Estimates, from a fitted model

# ML-estimated band gap [eV]; ML-estimated highest phonon frequency [cm-1]; ML-estimated enthalpy of formation [eV/atom]; ML-estimated bulk modulus B [GPa]; ML-estimated zero-frequency dielectric constant
CuBiAs2S6: 1.17 399 -0.23 33 27
BaSi2Al0.1B1.9O8: 7.42 1256 -3.13 90 6.8
SnS0.4Se1.6: 1.36 302 -0.45 33 17
Te2Se: 0.73 180 -0.03 20 34
Zn0.84Hg0.16Te: 1.48 194 -0.51 48 11
Al0.41Ga0.59As: 1.95 374 -0.51 76 12
Sn2SbS1.73Se0.27I3: 1.58 285 -0.40 20 35
Cs2SnGeI0.9Br5.1: 1.91 183 -1.27 15 19
In2Na2GeO6: 3.69 791 -1.95 80 9
Pnma AgK2IBr2: 3.39 167 -1.41 17 7.0
Hf0.87Cd0.13O2: 5.24 769 -3.60 190 18
Rb0.77Na0.23F: 9.95 233 -2.89 31 6.6
R3m GeC: 2.64 808 0.11 190 10
Bi1.7Sb0.3Te1.26Se1.74: 0.22 166 -0.23 43 120
KSi3P3: 2.02 566 -0.44 33 11
Mg2Ge0.02Si0.98O4: 8.20 959 -3.19 140 7.1